Task: estimate the ML-DFT (r2SCAN) result for a Hf₃Sr/a-SiO₂ gate stack (remark: a learned potential made the glass).
Answer: unrelaxed work of separation 2.60 J/m²

Q: What does ML-DFT (r2SCAN) give for Mo2W4Al3C3 (C2/c)?
A: The plasma frequency is 4.01 eV.

Q: What does ML-hybrid DFT (HSE06) give for Sc7GaAl24N32 (Cmm2)?
A: The electronic permittivity is 4.69.

Task: estimate the ML-r2SCAN+rVV10 result for monoclinic NaTlZn₂TeSe₃ (No. 4).
Answer: bulk modulus 39.2 GPa